1. Sr2PdAuN (P4/mmm): ML-DFT (r2SCAN) interband imaginary permittivity ε″ at 2 eV 9
2. Ta₅VTe₃₀Rh₂₃ (P4/mmm): ML-DFT (r2SCAN) CIE 1976 lightness 74
3. Mn2P3N10 (P-1): ML-r2SCAN+U shifted to the HSE06 gap α at 589 nm (direct transitions only) 13 per μm
4. Ca₂Pt₃Sc₄Al (P-4m2): ML-DFT (r2SCAN) volume-normalized absorption cross section of a small nanosphere in water (400–700 nm) 25 μm²/μm³
5. copper zirconate (P-1), evaluated at temperature T = 300 K: ML-r2SCAN+U percentage contribution of tunneling to thermal conductivity 5
6. Li₄GaSi (P4/nmm): ML-DFT (r2SCAN) net magnetization 0.00 Bohr magnetons per atom
7. Na₂Mg₃Cl₈ (C2/m): ML-r2SCAN + spin-orbit coupling spin-orbit-induced spin splitting in the valence band 0.0 meV
8. LaAcO₂S (Pmmn): ML-r2SCAN+rVV10 elastic modulus 93 GPa
9. Mo(OH)Br (P212121): ML-r2SCAN+U shifted to the HSE06 gap direct absorption onset at α = 10 μm⁻¹ 3.0 eV
10. Sr₂Rh₃PtAs₄ (P-4m2): ML-DFT (r2SCAN) hyperbolic spectral bandwidth Δ(ħω) 0.00 eV
11. Ca₈Si₂Ni₅Au₅ (Cmmm): ML-DFT (r2SCAN) electrical resistivity times electron mean free path (ρ·λ) for transport along the best axis 16 ×10⁻¹⁶ Ω m²
12. Ba₂Mg₃NbGe₄ (P-4m2): ML-DFT (r2SCAN) elastic tensor component C12 35 GPa